Crystal, Symmetry, Functional, Imaginary dielectric function ε_2 (interband only) at 3 eV
Sc2Ag2Zn15, P6322, ML-DFT-r2SCAN, 20.6
tetragonal Au₄Ga₂Ni, No. 139, ML-DFT-r2SCAN, 10.2
orthorhombic PdZn₃Zr₄, No. 25, ML-DFT-r2SCAN, 10.5
orthorhombic AgLiZn₁₄, No. 38, ML-DFT-r2SCAN, 10.3
monoclinic BBi₄Ca₂Ir₂La₄Si, No. 12, ML-DFT-r2SCAN, 13.6
monoclinic Au₂Ga₂LiSi₂, No. 12, ML-DFT-r2SCAN, 18.4
tetragonal CMn₂P₂Y, No. 123, ML-DFT-r2SCAN, 12.8
orthorhombic CaGaSiSr, No. 38, ML-DFT-r2SCAN, 11.1
trigonal Hf₂Rh₆Ru₆Si₇, No. 147, ML-DFT-r2SCAN, 16.4
cubic IrLiRuSc, No. 216, ML-DFT-r2SCAN, 10.4
orthorhombic Au₅Mg₂Pt₄, No. 44, ML-DFT-r2SCAN, 10.9
monoclinic As₃GeIn₂Pd₁₂Sr₃, No. 12, ML-DFT-r2SCAN, 9.2